Machine-learning estimates, not calculations

Within estimated r2SCAN+rVV10, KErS2(0001) with a TaSe3(10-2) overlayer (remark: this method failed a lab check: work of separation) is found to have a W_sep of 0.37 J/m².
Within estimated r2SCAN+rVV10, Pm-3m TbZn(100) on Fm-3m Al(100) is found to have a W_sep of 2.48 J/m².
BiI3(01-12) with a BiAlO3(11-20) overlayer was studied in estimated r2SCAN+rVV10, where its W_sep equals 0.58 J/m².
NbRu(110) with a TaO2(110) overlayer was studied in estimated r2SCAN+rVV10, where its W_sep equals 2.82 J/m².
Within estimated r2SCAN+rVV10, P63mc GaN(10-10) on Pm-3m SrMnO3(111) is found to have a W_sep of 2.23 J/m².
Within estimated r2SCAN+rVV10, YCuS2(100) with a CrB(010) overlayer (remark: this method failed a lab check: work of separation) is found to have a W_sep of 1.69 J/m².
P4/nmm InBi(001) on Fd-3m C(100) was studied in estimated r2SCAN+rVV10 (remark: this method failed a lab check: work of separation), where its W_sep equals 1.19 J/m².
Fm-3m TiC(100) on P63/mmc Hf(0001) was studied in estimated r2SCAN+rVV10, where its W_sep equals 3.85 J/m².
Within estimated r2SCAN+rVV10, Al(111) with an Y5Si3(0001) overlayer is found to have a W_sep of 1.98 J/m².
LaCuO2(01-12) with a Co2MnGa(110) overlayer was studied in estimated r2SCAN+rVV10 (remark: this method failed a lab check: work of separation), where its W_sep equals 1.48 J/m².
LaCd(100) with a CoPt(001) overlayer was studied in estimated r2SCAN+rVV10, where its W_sep equals 3.75 J/m².
SbI3(01-12) with an As2Te3(001) overlayer was studied in estimated r2SCAN+rVV10, where its W_sep equals 0.23 J/m².
Li3P(0001) with a Bi2Se3(0001) overlayer was studied in estimated r2SCAN+rVV10, where its W_sep equals 0.44 J/m².
Within estimated r2SCAN+rVV10, I41/amd MoB(001) on Pm-3m RuAl(100) is found to have a W_sep of 6.66 J/m².
Sb2Te2Se(0001) with a LiO(10-10) overlayer was studied in estimated r2SCAN+rVV10, where its W_sep equals 0.24 J/m².
LaMg3(100) with a hexagonal NbN(10-10) overlayer was studied in estimated r2SCAN+rVV10, where its W_sep equals 2.44 J/m².
Within estimated r2SCAN+rVV10, P63/mcm Nb5N6(10-12) on P4/mmm FePt(101) is found to have a W_sep of 2.07 J/m².
Within estimated r2SCAN+rVV10, NiB(010) with a Sr(10-11) overlayer is found to have a W_sep of 1.93 J/m².
Ba(110) on a 4H-type SiC(10−10) substrate was studied in estimated r2SCAN+rVV10 (remark: this method failed its lab check), where its W_sep equals 2.31 J/m².
Au(001) on a ScPO4(100) substrate was studied in estimated r2SCAN+rVV10 (remark: this method failed a lab check: a work of adhesion's change between two substrates), where its W_sep equals 0.53 J/m².
GaSe(0001) [P63/mmc] with a Dy(0001) overlayer was studied in estimated r2SCAN+rVV10 (remark: this method failed a lab check: work of separation), where its W_sep equals 1.55 J/m².
Within estimated r2SCAN+rVV10, V2B3(010) with a ThGe(100) overlayer is found to have a W_sep of 4.1 J/m².
Fe4N(111) with a TiIr3(100) overlayer was studied in estimated r2SCAN+rVV10, where its W_sep equals 5.45 J/m².
Within estimated r2SCAN+rVV10, NbAs(103) with a Zr3Si(110) overlayer is found to have a W_sep of 3.41 J/m².
Within estimated r2SCAN+rVV10, Nb3Si(100) with a Pb(110) overlayer is found to have a W_sep of 2.26 J/m².
Fe(110) on ZrO2-ended BaZrO3(001) (cubic perovskite structure) was studied in estimated r2SCAN+rVV10 (remark: this method failed a lab check: a work of adhesion's change between two substrates), where its W_sep equals 1.64 J/m².
MgSe2(100) with a ScB2(10-11) overlayer was studied in estimated r2SCAN+rVV10 (remark: this method failed a lab check: work of separation), where its W_sep equals 2.05 J/m².
Within estimated r2SCAN+rVV10, C2/m TaSb2(20-1) on Pnma P2O5(100) (remark: this method failed a lab check: work of separation) is found to have a W_sep of 0.14 J/m².
ThRh3(100) with a MgPd(110) overlayer was studied in estimated r2SCAN+rVV10, where its W_sep equals 3.11 J/m².
MoP(0001) with a ScNi2(111) overlayer was studied in estimated r2SCAN+rVV10, where its W_sep equals 4.59 J/m².
Within estimated r2SCAN+rVV10, SrPd5(10-10) with a Ru(10-10) overlayer is found to have a W_sep of 4.21 J/m².
BaSrTi2O6(110) [perovskite (100)] with a Ni3Si(100) overlayer was studied in estimated r2SCAN+rVV10 (remark: this method failed a lab check: work of separation), where its W_sep equals 2.47 J/m².